Machine-learning estimates, not calculations

formula, space group, case, functional, result
TiO2, -, "mobile interstitial Cu with charge +3, rutile", ML-estimated r2SCAN, activation energy for migration 0.41 eV
C, Fd-3m, Mg on the C sublattice next to interstitial Ni, ML-predicted HSE06, defect-pair binding energy for Mg_C(-1) + Ni_i(+1) → Mg_C–Ni_i(0) 4.17 eV